ML-r2SCAN+rVV10 with HSE06 band edges gives a face-centered cubic Ag (111) contact to tetragonal Ga₂AsP (001) [zincblende (100)] (remark: this method failed a lab check) an n-type barrier height of 1.24 eV.